Approximate values from a learned model for known or invented materials (not calculations):

CdTe/Zn0.1875Cd0.8125Se0.25Te0.75 on CdTe(001) by ML-HSE06 + SOC (remark: this method failed a lab check) -> electron barrier from the first layer into the second -0.19 eV
glassy Ga0.79Al0.12Mg0.09O0.743N0.475 by ML-r²SCAN (remark: a learned potential made the glass) -> estimated gap with tail states 2.39 eV
La1 Zn13 (Fm-3c, cubic), neutral vacant Zn site, μ_Zn at the Zn-rich limit by ML-r²SCAN -> defect formation energy 0.59 eV
In1 O7 Sr1 U1 Y2 (Pm-3m, cubic) by ML-r2SCANh -> electronic permittivity 4.37
Ba2 Hf1 O6 Th1 (I4/m, tetragonal), neutral vacant O site, μ_O at the O-rich limit by ML-r²SCAN -> defect formation energy 7.05 eV
(0 1 -1)-oriented Zn2CN2O6Cl2·5H2O surface (P-1, triclinic) by ML-r2SCAN+rVV10 -> surface energy 0.26 J/m²
Ta host with Ba solute at T = 400 K by ML-r²SCAN -> free energy of segregation to grain boundaries -1.71 eV
Pd, dilute limit of Ni doping by ML-r²SCAN -> heat of solution from its element 0.03 eV